Calculated results with some random noise added

HfO2 in Pca21, Sr on Hf's site next to Ta on Hf's site; approximate HSE06 (remark: the host may rearrange around Sr_Hf–Ta_Hf(+2); the host may rearrange around Sr_Hf–Ta_Hf(+1)); transition level above valence band (+2/+1) 0.48 eV
α-quartz SiO2, Ga_Si-Na_i complex; approximate HSE06; location of ε(+1/0) above the valence band edge 0.1 eV
monoclinic Ga2O3, Sn at a site normally held by Ga paired with the Ga monovacancy at nearest-neighbour distance; approximate HSE06 (remark: Sn_Ga–v_Ga(+2) can rearrange into a lower defect; the host may rearrange around Sn_Ga–v_Ga(+2); Sn_Ga–v_Ga can rearrange into a lower defect); transition level for +2/0 relative to the VBM 1.37 eV
4H-SiC, O_C substitutional defect in the first coordination shell of N substituting for C; approximate HSE06; +1/-1 thermodynamic level (from VBM) 3.31 eV
Hf0.5Zr0.5O2 in hafnia's polar orthorhombic form, with Hf and Zr in alternate (001) planes, Al-on-Zr substitution as a nearest neighbour of N at a site normally held by O; approximate HSE06; E(+3/+1) − E_VBM 2.21 eV
cubic BN, H interstitial; approximate HSE06; 0/-1 thermodynamic level (from VBM) 4.13 eV
wurtzite GaN in P63mc, As_N-In_Ga complex; approximate HSE06; transition level above valence band (+1/0) 0.66 eV
baddeleyite (ZrO2), Sr_Zr substitution beside Ge substituting for Zr; approximate HSE06; energy of the -2/-4 transition above the valence band top 4.75 eV
β-Si3N4, O substituting for N next to P on the Si sublattice; approximate HSE06; ε(0/-2) above the valence band maximum 4.21 eV